F14 K3 Rb1 Ta2 in No. 12 | ML-r²SCAN+U | shear modulus 10.7 GPa
Bi7 Mn8 O48 Sc1 Te8 in No. 31 | ML-r²SCAN+U | shear modulus 63 GPa